These calculated values have been blurred a little, so none is exact

hexagonal GaN, O occupying one N site next to a vacancy left by a missing N atom by approximate HSE06 => (+4/+2) level measured from the valence band maximum -0.37 eV
cubic BAs [F-43m], C_As-V_As pair by approximate HSE06 (remark: C_As–v_As(0) can rearrange into a lower defect; v_As(+1) can rearrange into a lower defect) => binding energy (positive if they attract) (C_As(-1) + v_As(+1) → C_As–v_As(0)) 0.88 eV
diamond, O on C's site next to a vacancy of C by approximate HSE06 => transition level above valence band (+1/0) 1.68 eV
hexagonal GeO2, nearest-neighbour pair of a vacancy on the O sublattice and the O monovacancy by approximate HSE06 (remark: v_O–v_O(+4) may not be converged; v_O–v_O(+2) may not be converged) => +4/+2 charge-state transition energy above the VBM 1.97 eV